Surrogate-model predictions for materials that may not exist (not first-principles results):

| crystal | symmetry | case | method | remark | result |
|---|---|---|---|---|---|
| YRh5 on CdS(10-10) | - | - | ML-r²SCAN with HSE06 band edges | this method failed a lab check | barrier height ΦBn -0.01 eV |
| Zr2Ni6Rh | C2/m | (001) surface | ML-DFT (r2SCAN) | - | surface energy 2.27 J/m^2 |
| film of MgPd(111) on MgSc2S4(110) | - | - | ML-r²SCAN+rVV10 | this method failed a lab check | work of separation per unit area 1.31 J/m^2 |
| Ni3LaZn4 | P4/mmm, No. 123 | - | ML-DFT (r2SCAN) | - | formation energy per atom -0.25 eV per atom |
| In3ZnLu3 | C2/m, No. 12 | - | ML-DFT (r2SCAN) | - | ωp 2.95 eV |
| ML ZrS2 on a Bi(01-12) electrode | - | - | ML-r²SCAN+rVV10 | - | unrelaxed separation energy per unit area 0.38 J/m^2 |
| Mo3P | Immm, No. 71 | - | ML-DFT (r2SCAN) | - | shear modulus G 111 GPa |
| V(110)/molybdenum disilicide-type MoSi2(001) interface | - | - | ML-r²SCAN+rVV10 | this method failed a lab check | interface separation energy 4.85 J/m^2 |
| β-AlGaO3/β-Al0.5In0.25Ga1.25O3 on β-Al0.5Ga1.5O3(010) | - | - | an ML model of a dielectric-dependent hybrid + SOC | this method failed a lab check | conduction band offset (β-Al0.5In0.25Ga1.25O3 relative to β-AlGaO3) -0.92 eV |
| Cmcm NiB(110) on Fm-3m NiO(100) | - | - | ML-r²SCAN+rVV10 with HSE06 band edges | this method failed a lab check | barrier height ΦBn 2.58 eV |
| ML GeS on a Sb(01-12) electrode | - | - | ML-r²SCAN+rVV10 | - | unrelaxed separation energy per unit area 0.40 J/m^2 |
| amorphous SiO2/HfO2 with a mixed-oxide dipole layer (50% Mo, 50% Ge) | - | - | ML-DFT (r2SCAN) | a learned potential made the glass; this method failed a lab check; the HfO2 is largely crystalline | Vt shift -0.181 V |